Estimates for ideal, clean interfaces

formula	functional	remark	work of separation [J/m²]
cubic HoRh(110) on top of tetragonal Ir3Si(101)	surrogate r2SCAN+rVV10	-	4.07
hexagonal ZrTe(10-11) on top of tetragonal MoO2(100)	surrogate r2SCAN+rVV10	-	2.51
interface between Ba(110) and C49-structured HfSi2(111)	surrogate r2SCAN+rVV10	this method has passed no lab check, and failed one on pairs that react	1.89
cubic YNi2(111) on top of cubic RuAl(111)	surrogate r2SCAN+rVV10	-	4.19
P42/mnm TiO2(100) on R-3m Bi2Te3(0001)	surrogate r2SCAN+rVV10	-	0.19
cubic Nb3Te(111) on top of cubic Nb3Ge(111)	surrogate r2SCAN+rVV10	-	4.64
trigonal MgI2(0001) on top of orthorhombic Gd3GaO6(110)	surrogate r2SCAN+rVV10	-	0.24
hexagonal FeSn(0001) on top of hexagonal Ho(0001)	surrogate r2SCAN+rVV10	-	3.26
rhombohedral Pd20Te7(01-12) on top of tetragonal Gd2BiO2(001)	surrogate r2SCAN+rVV10	-	2.8
hexagonal Hf3Al3C5(0001) on top of tetragonal AgGaS2(101)	surrogate r2SCAN+rVV10	this method failed a lab check: work of separation	2.19
orthorhombic YSi(001) on top of cubic La(100)	surrogate r2SCAN+rVV10	-	1.94
cubic Au(110) on top of tetragonal NbAs(101)	surrogate r2SCAN+rVV10	-	2.48